Q: What does ML-r2SCAN meta-GGA give for Sr3MgTeO6 (space group R-3c)?
A: The hole effective mass m_h* in the (001) plane is 3.8 m_e.

Task: estimate the ML-r2SCAN meta-GGA result for Ti8Mn12VGa3 (space group Amm2).
Answer: abs. cross section per particle volume (small sphere in water, 700–1350 nm) 4.38 μm²/μm³

Q: What does ML-r2SCAN meta-GGA give for Sr12Al18Zn9Ga2C3 (space group Fm-3m)?
A: The reflectance at 633 nm is 56.4 %.

Q: What does ML-r2SCAN+U give for the (10-14) surface of Gd2CoMnO6 (space group R-3) (from the bulk band edges)?
A: The CBM depth below vacuum is 4.04 eV.

Task: estimate the ML-r2SCAN meta-GGA result for AlHf4Rh5 (space group P4/mmm).
Answer: ρ × λ (worst axis) 26.7 ×10⁻¹⁶ Ω m²

Task: estimate the ML-r2SCAN+U result for Bi2Fe2O5 (space group P-3).
Answer: magnitude of the spin polarisation of the Fermi-level density of states 0.3 %

Task: estimate the ML-r2SCAN with spin–orbit coupling result for Cs3KPr2O5 (space group Cm) (remark: 4f levels left out).
Answer: r2SCAN band gap with spin-orbit coupling 2.67 eV

Task: estimate the ML-r2SCAN+rVV10 result for NaTbCdTe3 (space group Cmcm).
Answer: vib. free energy (200 K) -23.4 meV per atom